Estimates for ideal, clean interfaces

- Fm-3m InTe(110) on Im-3m Na(100): surrogate r2SCAN+rVV10 separation work 1.12 J/m²
- cubic Pd₁₆S₇(110) covered by β′-TaRu(101): surrogate r2SCAN+rVV10 separation work 3.96 J/m²
- Pt(111) on PtSi(210) (MnP structure): surrogate r2SCAN+rVV10 (remark: this method has passed no lab check, and failed one on pairs that react) ideal work of separation (W_sep) 3.48 J/m²
- fcc Rh(111) covered by orthorhombic SrSn(111): surrogate r2SCAN+rVV10 separation work 2.63 J/m²
- trigonal Sm₂O₂S(01-11) covered by rhombohedral Sr₂NBr(10-11): surrogate r2SCAN+rVV10 separation work 0.79 J/m²
- rock-salt LiF(100) covered by delafossite PtCoO₂(0001): surrogate r2SCAN+rVV10 (remark: this method failed a lab check: work of separation) separation work 0.98 J/m²
- orthorhombic Ca₂Sn(001) covered by rhombohedral KDyS₂(10-11): surrogate r2SCAN+rVV10 separation work 0.92 J/m²
- tetragonal SrMoO₄(001) covered by cubic ZnS(100): surrogate r2SCAN+rVV10 separation work 0.84 J/m²
- orthorhombic InI(001) covered by orthorhombic Ti₆Ge₅(010): surrogate r2SCAN+rVV10 (remark: this method failed a lab check: work of separation) separation work 1.09 J/m²
- Immm Nb3B4(001) on C2/m AlNbO4(20-1): surrogate r2SCAN+rVV10 (remark: this method failed a lab check: work of separation) separation work 1.23 J/m²
- P63/mmc Ru(10-10) on Cmcm ScGe(010): surrogate r2SCAN+rVV10 separation work 3.67 J/m²
- bcc Li(110) covered by cubic NiMnSb(111): surrogate r2SCAN+rVV10 separation work 1.92 J/m²
- fcc Pt(110) covered by body-centered tetragonal In(101): surrogate r2SCAN+rVV10 separation work 3.77 J/m²
- cubic CaF₂(110) covered by tetragonal ScVO₄(101): surrogate r2SCAN+rVV10 separation work 1.12 J/m²
- cubic TaC(100) covered by L12 NbRh₃(100): surrogate r2SCAN+rVV10 separation work 3.59 J/m²
- cubic LuRh₂(110) covered by cubic NbN(100): surrogate r2SCAN+rVV10 separation work 2.92 J/m²